Values estimated by a neural network for real and hypothetical materials.

At the ML-r2SCAN meta-GGA level, the SnSiO$_3$ (10$\bar{1}$0) surface [P$\bar{3}$1m] shows an IP of 5.72 eV.
According to ML-r2SCAN meta-GGA, the (001) facet of RbZn$_2$(HVO$_4$)(VO$_4$) [P$\bar{1}$] (from the bulk band edges) has an IP of 6.40 eV.
According to ML-HSE06 with spin–orbit coupling, an InAlAs (75% In)/AlAsSb (75% Sb) heterostructure on InAs$_{0.4375}$P$_{0.5625}$(001) (remark: this method failed a lab check) has a conduction-band edge of AlAs$_{0.25}$Sb$_{0.75}$ above that of In$_{0.75}$Al$_{0.25}$As of 0.86 eV.
According to ML-DFT (PBEsol), Sr$_{12}$Ag$_5$Rh$_4$Au$_2$ [I4/mmm] has a formation enthalpy of -0.26 eV per atom.